crystal	method	remark	predicted Eg excluding tail states [eV]
a-Ga0.1As0.06S0.84	ML-r2SCAN+D3	a learned potential made the glass	1.85